Estimates, from a fitted model

Table. ML-estimated forbidden gap [eV].
SiAgRhS4 is 1.73
Nb2SbAgSe10 is 1.09
Ge3In4 is 0.35
YErO3 is 5.80
As2MnP3Cl12 is 3.22
Gd0.95La0.05S3 is 2.19
Cd4K10Ge4S17 is 3.08
Sn0.85Pb0.15B2O3F2 is 4.99
Ru2CdO4 is 0.69
Eu0.9Sr0.1LuS3 (P-3m1) is 1.63
ZnErRbTe3 is 1.76
SnFeAg2Se4 is 1.02
YBa2Sb5Se12 is 1.06
Gd0.33Tm0.67VO4 is 3.61
Ga2Cs2SeO3 (C2/c) is 3.57
ScIn4Te8 is 0.82